Machine-learning estimates, not calculations

## SiC, vacancy-mediated Sc_C (V_C partner) in the +1 charge state, 3C
surrogate r2SCAN results
diffusion barrier: 6.26 eV

## tetragonal SrTiO3, Na atom occupying a Sr site next to interstitial Cr
estimated HSE06 results
remark: shallow levels aren't counted
location of ε(+1/0) above the valence band edge: 2.11 eV

## Si-I, vacancy of Si next to interstitial C
ML-predicted HSE06 results
equilibrium binding energy at the valence band's top: 2.93 eV

## CdTe, Sn on interstitial sites in charge state +2, zinc-blende
ML-predicted r2SCAN results
migration enthalpy: 0.9 eV

## hexagonal La2O3 (P-3m1), nearest-neighbour pair of Sb occupying one La site and P at a site normally held by La
ML-predicted HSE06 results
binding energy at E_F = the conduction band's bottom: 0.24 eV

## diamond, N at an interstitial site with one Cu atom in place of a host C atom as its nearest neighbour
ML-estimated HSE06 results
remark: shallow levels aren't counted
transition level above valence band (0/-1): 2.66 eV

## In2O3 (Ia-3), -1 state of B interstitial, bixbyite
estimated HSE06 results
migration barrier: 2 eV

## quartz-type GeO2, C on O's site next to Zr on Ge's site
estimated HSE06 results
fixed-charge binding energy (q = +2): 0.45 eV

## wurtzite ZnO (P63mc), Ag_Zn-I_O complex
surrogate HSE06 results
binding energy of the complex formed via Ag_Zn(+1) + I_O(+2) → Ag_Zn–I_O(+3): 0.78 eV

## polar orthorhombic HfO2, nearest-neighbour pair of the Sc_Hf substitutional defect and W at a site normally held by Hf
ML-HSE06 results
binding energy (positive if they attract) (Fermi level at mid-gap): 0.43 eV

## InGaZnO4 (P2/m), complex of a P_O substitution and a Sn_Ga substitution, an ordered alloy
ML-predicted HSE06 results
association energy for P_O(0) + Sn_Ga(+1) → P_O–Sn_Ga(+1): 0.2 eV

## monoclinic ZrO2, Cu_Zr-Cr_i pair
ML-predicted HSE06 results
remark: shallow levels aren't counted
position of the +3/+2 level above the VBM: 0.31 eV